{"formula": "La₆Hf₄Al₂In₄Pt", "sg": "P3̄m1", "xc": "ML-DFT (r2SCAN)", "shear wave velocity [km/s]": 1.87}
{"formula": "melt-quenched amorphous AlWP (atomic ratio Al:W:P = 37:18:45)", "xc": "ML-DFT (r2SCAN)", "remark": "a learned potential made the glass", "average bond length d_avg [Å]": 2.572}
{"formula": "Ba2K2NiO2Se2", "sg": "I4/mmm", "xc": "ML-DFT (r2SCAN)", "predicted min. direct gap [eV]": 0.97}
{"formula": "Hf₃Ni₄Bi₄", "sg": "I4̄2m", "xc": "ML-DFT (r2SCAN)", "splitting of the top two valence bands [eV]": 0.028}